formula, symmetry, system, functional, remark, result
HfO2, P212121, (111) surface, ML-r2SCAN meta-GGA, -, surface energy 1.41 J m⁻²
Br9 Cs3 La2, P-3m1, vacant bromine site (Vac_Br), ML-r²SCAN+rVV10 with HSE06 band edges, further charges may be stable, (−1/0) charge transition level above the VBM 4.79 eV
Ba3ZrS5 (001) [I4/mcm] with a Pd2Si (10-10) overlayer, -, -, ML-r²SCAN+rVV10, this method failed a lab check, work of separation 1.12 J m⁻²
Sr15Ge4As9O42F7, P63/m, "F migration by the interstitial mechanism, charge: -1, path: the easiest", ML-HSE06 on a learned potential's paths, -, migration energy ΔEm 0.44 eV
Ag2ZnSnS4, I-4, (110) surface, ML-r2SCAN meta-GGA, -, E_ads of H2O (r2SCAN) -0.85 eV
Bi1 Li3 Se3, Pna21, -, ML-r²SCAN+rVV10, -, bulk modulus B0 26.5 GPa
P4/nmm Ta2Se(001) on P3221 SiO2(10-10), -, -, ML-r²SCAN+rVV10, this method failed a lab check, work of separation 0.67 J m⁻²
Ga1 In1 S2 Se3, P1, -, ML-r²SCAN+rVV10, -, mean linear CTE at 300 K 11.3 10⁻⁶/K
Ag24 F8 S7 Se1, R3, -, ML-evGW0, -, estimated electronic band gap 1.38 eV
In0.5Ga0.5P/Al0.125Ga0.875As0.625P0.375 on GaAs(001), -, -, ML-HSE06 + SOC, this method failed a lab check, conduction band offset (Al0.125Ga0.875As0.625P0.375 relative to In0.5Ga0.5P) 0.09 eV
C1 Pt1 V2, R-3m, -, ML-r2SCAN meta-GGA, -, E_form -0.61 eV atom⁻¹
Hf5Ga3 on AlN(000-1), -, -, ML-r²SCAN with HSE06 band edges, this method failed a lab check, n-type Schottky barrier 2.36 eV